Q: What does ML-r²SCAN+rVV10 give for Fm-3m Pt(111) on Pa-3 PdAs2(100) (remark: this method failed a lab check)?
A: The separation work is 2.75 J/m^2.

Task: estimate the ML model of a learned potential result for amorphous Sb24Ge23Ga20S33.
Answer: mass density (ρ) 4.53 g cm⁻³

Task: estimate the ML-PBEsol + SOC result for trigonal Co2ScB2 [P-31m, No. 162].
Answer: room-temperature resistivity 18.5 μΩ·cm

Q: What does ML-r²SCAN with HSE06 band edges give for a ZrH contact to InGaP2(110) (remark: this method failed a lab check)?
A: The E_c − E_F at the interface is 0.77 eV.

Q: What does ML-r²SCAN+D3 give for a-Ga0.09Sb0.27Te0.64 (remark: a learned potential made the glass)?
A: The formation energy is -0.06 eV/atom.

Task: estimate the ML-r²SCAN with HSE06 band edges result for La vacancy in LaYSb2Se6 [P21/c] (remark: further charges may be stable).
Answer: E(0/−) - E_VBM 0.11 eV

Task: estimate the ML-r2SCAN meta-GGA result for tetragonal ordered Mg0.4Cd0.6Te0.2S0.8 [I-4m2, No. 119].
Answer: ΔH_f -1.06 eV/atom

Q: What does ML-r2SCAN meta-GGA give for the (111) face of tetragonal MoTm2O6 [P42/mnm, No. 136]?
A: The surface energy per unit area is 1.04 J/m^2.